Estimates for ideal, clean interfaces

ML-predicted r2SCAN+rVV10 predicts that LaMg2 (100) (Fd-3m) on top of LaAsTe (101) (Pnma) (remark: this method failed a lab check: work of separation) has a work of separation of 1.23 J/m².
ML-predicted r2SCAN+rVV10 predicts that MnAs (10-10) (P63/mmc) on top of Co (100) (Fm-3m) has a work of separation of 2.8 J/m².
ML-predicted r2SCAN+rVV10 predicts that RhTe (10-10) (P63/mmc) on top of TiSe (10-10) (P63/mmc) has a work of separation of 0.46 J/m².
ML-predicted r2SCAN+rVV10 gives CoSn (0001) (P6/mmm) on top of CaI2 (0001) (P-3m1) (remark: this method failed a lab check: work of separation) a work of separation of 0.29 J/m².
ML-predicted r2SCAN+rVV10 gives NbGe2 (0001) (P6222) on top of Hf3Si2 (100) (P4/mbm) a work of separation of 3.27 J/m².
ML-predicted r2SCAN+rVV10 predicts that CaCrO4 (110) (I41/amd) on top of Cu2CdSiS4 (110) (Pmn21) has a work of separation of 0.5 J/m².
ML-predicted r2SCAN+rVV10 predicts that MoO2 (010) (P21/c) on top of V2AlC (0001) (P63/mmc) has a work of separation of 4.38 J/m².
ML-predicted r2SCAN+rVV10 gives Ni3Se2 (10-11) (R32) on top of ZnGa2O4 (100) (Fd-3m) (remark: this method failed a lab check: work of separation) a work of separation of 1.24 J/m².
ML-predicted r2SCAN+rVV10 predicts that LiRhO2 (10-14) (R-3m) on top of FeSe2 (101) (Pnnm) has a work of separation of 1.37 J/m².
ML-predicted r2SCAN+rVV10 gives TaNi3 (010) (Pmmn) on top of PbS (110) (Fm-3m) (remark: this method failed a lab check: work of separation) a work of separation of 2.45 J/m².
ML-predicted r2SCAN+rVV10 predicts that NbGa3 (101) (I4/mmm) on top of Si2N2O (110) (Cmc21) (remark: this method failed a lab check: work of separation) has a work of separation of 1.82 J/m².
ML-predicted r2SCAN+rVV10 predicts that PdGe (111) (Pnma) on top of Cu3Sn (001) (Pmmn) has a work of separation of 2.11 J/m².